| compound | space group | functional | result |
|---|---|---|---|
| Na2ZrSeS2 | R3m | ML-r2SCAN | predicted band gap E_g 1.67 eV |
| FrGeCl3 | Pm-3m | ML-r²SCAN+rVV10 | ΔH_f -1.56 eV atom⁻¹ |
| MnFeNi4 | P4/mmm | ML-r2SCAN | intraband plasma frequency 5.75 eV |
| K3HoGe2O7 | P6_3/mcm | ML-r2SCAN | effective mass of holes 2.62 m_0 |